ML estimates for possibly hypothetical materials (not simulated directly)

LiInS2 [Pca21], (012) surface by ML-r²SCAN → E_surf 0.57 J m-2
Pnma CaSnO3(010) on P63/mmc MoSe2(0001) by ML-r2SCAN+rVV10 (remark: this method failed a lab check) → work of separation W_sep 0.52 J m-2
Pr-Y-Co compound PrYCo4 [F-43m] by ML-r²SCAN → enthalpy of formation 0.03 eV/atom
C17H12Br2S5 [P-1] by ML-r²SCAN → G-modulus 4.49 GPa
Na3ScAs2 (sodium scandium arsenide) [P-3m1] by ML-r²SCAN → hole eff. mass 0.47 m_0
Ag3Sn5Ir10Ru4W8 [P-4m2] by ML-r²SCAN → enthalpy of formation -0.13 eV/atom
Pt [Fm-3m], dilute Hf solute by ML-r²SCAN → heat of solution ΔH_sol from the pure element -4.50 eV
interface of InSb with In0.875Ga0.125As on InAs0.1875Sb0.8125(110) by ML-HSE06 + spin-orbit coupling (remark: this method failed a lab check) → valence band offset of the first layer with respect to the second layer 0.35 eV
Cu2Pd2In [C2/m] by ML-r²SCAN → electron-phonon resistivity at 300 K 4.49 μΩ cm
amorphous 52SiO2-41SrO-7MgO (mol%) by an ML model of a learned potential → volumetric mass density 3.39 g/cm³
YV6 on c-BN(001) by ML-r²SCAN → γ_int 2.38 J m-2
C4H9Br2NO2 [P212121], migration of the H interstitial, ion charge: 2, path: the easiest by ML-r2SCAN on a learned potential's paths → activation barrier for hopping 0.27 eV
C4H8N10O2 [P-1] by ML-r2SCAN+rVV10 → electron effective mass 7.6 m_0
LuAu3O6 (lutetium gold oxide) [C2/m], temperature: 300 by ML-r²SCAN → directionally averaged lattice thermal conductivity κl at room temperature for a monoisotopic composition (Peierls–Boltzmann equation, r2SCAN) 11.9 W/mK
interface between Ti3Cu4 and Ge(001) by ML-r2SCAN with HSE06 band edges (remark: this method failed a lab check) → barrier height ΦBn 0.47 eV
Zn-Au-Be-Al compound ZnAu3Be16Al4 [P-43m] by ML-r²SCAN → electron-phonon resistivity at 300 K 14.5 μΩ cm
amorphous 39.9B2O3-33.6SiO2-26.6ZrO2 (mol%) by ML-r2SCAN with HSE06's shift (remark: a learned potential made the glass; this method failed a lab check) → predicted band gap energy by the Tauc method 5.98 eV
Ba3PtO5 [P4/mmm] by ML-r²SCAN → enthalpy of formation -2.19 eV/atom
rhombohedral LaCuO2(01-12) on a cubic InP(100) substrate, fit 2 by ML-r2SCAN+rVV10 with HSE06 band edges → valence band offset of the film with respect to the substrate -1.33 eV
Ta5S8 [P63/mmc] by ML-r2SCAN+rVV10 (remark: without LO-TO splitting) → highest optical phonon frequency at Γ 426 cm-1
K3FeF6 (potassium iron fluoride) [Pna21], Va_F center by ML-HSE06 (remark: further charges may be stable) → (0/+) donor level above the valence band 4.18 eV
Na4AlF7 (sodium aluminum fluoride) [C2/m] by ML-r²SCAN → electron effective mass 0.59 m_0
KZnBrF2 [P21/m] by ML-r2SCAN+rVV10 → hole eff. mass 2.44 m_0
a-Sr0.7Sc0.3O0.84N0.21/4H-SiC gate stack by ML-r2SCAN with hybrid band edges (remark: a learned potential made the glass; this method failed a lab check) → conduction-band offset ΔEc (insulator relative to the semiconductor) -0.41 eV